Within ML-r²SCAN, Sr5AuPd4 in Pmma is found to have an imaginary part of the interband dielectric function at 1.5 eV of 21.0.